Learned estimates of DFT results for real and hypothetical materials (not calculations).

ML-DFT-HSE06 run on rhombohedral Cl₆PbTh (space group R3̄) finished: estimated VBM–CBM gap = 5.01 eV
ML-r2SCAN+rVV10 run on orthorhombic GeO₃₀Se₇Tl₁₄ (space group Ccc2), (100) face finished: ionization potential (IP) = 5.91 eV
ML-r2SCAN+rVV10 with HSE06 band edges run on AgInS₂(101) [I4̄2d] on BaSiO₃(001) [P2₁2₁2₁] finished: valence band step from the substrate to the film = 2.12 eV
ML-DFT-r2SCAN run on tetragonal NiScZr (space group P4/mbm), (211) face finished: meta-GGA (r2SCAN) adsorption energy for *F = -3.16 eV
ML-r2SCAN with HSE06 band edges run on orthorhombic alumina (Al₂O₃) (space group Pbcn), iodine-on-oxygen substitution, growth conditions most conducive to defect formation (remark: further charges may be stable) finished: ΔHf (EF = E_VBM + Eg/2) = 6.28 eV
ML-DFT-HSE06 run on tetragonal As₈Ga₆Mg₃ (space group P4̄2m) finished: ion-clamped dielectric constant = 9.6
an ML model of a learned potential run on Si₀.₅₆Mg₀.₂₈Ti₀.₁₆O₀.₉₅N₀.₅₁ glass finished: mass per unit volume = 2.91 g/cc
ML-DFT-r2SCAN run on trigonal AuFe₁₅Pd₉Rh₆ (space group P3̄m1) finished: K0 = 189 GPa
ML-r2SCAN on a learned potential's paths run on orthorhombic ruthenium monoboride (RuB) (space group Pnma), migration of the boron vacancy, path: the easiest finished: migration energy ΔEm = 0.84 eV
ML-r2SCAN+rVV10 run on bilayer BiTe3 (remark: this method failed a lab check) finished: reversible work of separation per unit interface area = 0.373 J/m^2
ML-DFT-r2SCAN run on tetragonal AlNb₂Ni₉ (space group P4/mmm) finished: estimated VBM–CBM gap = 0.00 eV
ML-DFT-r2SCAN run on orthorhombic Si₂VZr (space group Pbam), interchange of one V atom and one Si atom, charge: 0 finished: energy cost of swapping two nearby atoms = 2.44 eV
ML-DFT-r2SCAN run on cubic BiGePt (space group P2₁3), (201) face finished: E_surf = 0.67 J/m^2
ML-DFT-r2SCAN run on SrHf2Zn (space group Cmcm) finished: shear modulus of elasticity = 25.4 GPa
ML-DFT-HSE06 run on tetragonal Be₈C₃MgN₂ (space group I4̄m2) finished: estimated VBM–CBM gap = 2.49 eV
ML-RPBE run on tetragonal C₂NiSc (space group P4/nmm), (110) face finished: E_ads(H) from RPBE = -0.55 eV
ML-DFT-r2SCAN run on RuSn2Pd5 (space group I4/mmm) finished: shear modulus of elasticity = 63 GPa
ML-r2SCAN, quasi-harmonic to first order run on Cr2Mg (space group P42/mnm) finished: direction-averaged linear expansion coefficient αL(300 K) computed with the r2SCAN functional = 14.6 10⁻⁶/K
ML-HSE06+SOC run on junction between In₀.₇₅Ga₀.₂₅As and Hg₀.₆₂₅Zn₀.₃₇₅Se on a (001) InP substrate (remark: this method failed a lab check) finished: valence band step from the second layer to the first layer = 0.36 eV
an ML model of a learned potential run on Si₄As₁₉Te₆₈Se₉ glass (at.%) finished: mass per unit volume = 5.32 g/cc
ML-r2SCAN+D3 run on Bi₃₃Sb₁₉Se₄₈ glass (at.%) (remark: a learned potential made the glass) finished: formation energy = -0.31 eV per atom
ML-r2SCAN+rVV10 run on orthorhombic Ba₃N₂Ra₃Sb₂ (space group Pnma), (100) face finished: ionization potential (IP) = 1.91 eV
ML-DFT-r2SCAN run on orthorhombic LaSn₅ (space group Immm), (001) face finished: work function Φ = 4.10 eV
ML-r2SCAN+rVV10 run on orthorhombic BaLiScSe₃ (space group Cmcm) finished: estimated VBM–CBM gap = 1.48 eV
ML-DFT-HSE06 run on monoclinic calcium thiosilicate (Ca₂SiS₄) (space group P2₁/m), (001) face, from the bulk band edges finished: ionization potential (IP) = 5.07 eV
ML-r2SCAN+rVV10 with HSE06 band edges run on GdScO₃(110) [Pnma] on Bi₂SiO₅(100) [Cmc2₁], fit 2 (remark: 4f levels left out) finished: valence band step from the substrate to the film = -0.03 eV
ML-r2SCAN+rVV10 with HSE06 band edges run on monolayer SnSe on a Mo(111) electrode (remark: this method failed a lab check) finished: electron Schottky barrier = 0.62 eV
an ML model of the study of adsorption in HSE06+D4 (starting from r2SCAN+rVV10's structures) run on Sr3AlN3 (space group P4/mmm), (110) surface finished: energy of adsorption of sulfur from D4-corrected HSE06 = -2.09 eV
ML-DFT-r2SCAN run on amorphous HfO₂ with a PdTa overlayer, with 4.5 interfacial O atoms per nm² (remark: a learned potential made the glass) finished: unrelaxed work of adhesion = 3.28 J/m^2
ML-r2SCAN with HSE06 band edges run on rhombohedral As₂Hf₇Mg₇O₂₆ (space group R3c), vacancy on the magnesium sublattice, growth conditions most conducive to defect formation (remark: further charges may be stable) finished: ΔHf (EF = E_VBM + Eg/2) = 0.94 eV
ML-DFT-r2SCAN run on tetragonal Ga₈Ti₇ (space group P4₂/mnm), (210) face finished: E_surf = 1.79 J/m^2
ML-DFT-PBEsol run on tetragonal PdS₄Sn₃ (space group I4̄2m) finished: room-temperature resistivity = 104 μΩ-cm